Learned estimates of DFT results for materials that may not exist (not first-principles results).

1. Y7Zn2Pd10Au7 (Cmc21, no. 36): ML-r²SCAN plasma energy ħω_p 2.98 eV